These calculated values have been blurred a little, so none is exact

| Formula | Space group | Case | Method | Remark | Result |
|---|---|---|---|---|---|
| hafnon, HfSiO4 | - | La-on-Hf substitution immediately neighbouring Si at a site normally held by Hf | approximate HSE06 | the host may rearrange around La_Hf–Si_Hf(+1) | +1/0 level, VBM-referenced 0.76 eV |
| wurtzite GaN | P63mc | Li_Ga-F_i pair | approximate HSE06 | Li_Ga–F_i(+1) can rearrange into a lower defect; Li_Ga–F_i(0) can rearrange into a lower defect; Li_Ga–F_i can rearrange into a lower defect | location of ε(+1/0) above the valence band edge 0.08 eV |
| β-Si3N4 | P63/m | 1NN complex of Ge on the Si sublattice with a single Mg atom replacing Si | approximate HSE06 | - | 0/-1 ionization level above the VBM 0.53 eV |
| 2H-WSe2 | P63/mmc | empty W lattice site in the first coordination shell of a vacant Se site | approximate HSE06 | v_Se–v_W(-3) may not be converged; the host may rearrange around v_Se–v_W(-2) | ε(-2/-3) above the valence band maximum 0.83 eV |
| Hf0.5Zr0.5O2 in hafnia's polar orthorhombic form, with Hf and Zr in alternate (001) planes | - | silicon at a hafnium site next to a tantalum atom occupying a hafnium site | approximate HSE06 | - | +2/+1 ionization level above the VBM 0.68 eV |
| polar orthorhombic HfO2 | - | O vacancy | approximate HSE06 | - | ε(+2/+1) referenced to the valence band edge 3.87 eV |
| zinc-blende GaAs | - | Be_Ga-V_Ga pair | approximate HSE06 | Be_Ga–v_Ga can rearrange into a lower defect | -1/-2 level relative to the VBM 0.81 eV |
| 3C-GaP | - | Zn at a site normally held by Ga next to O at a site normally held by P | approximate HSE06 | - | 0/-2 level relative to the VBM 1.26 eV |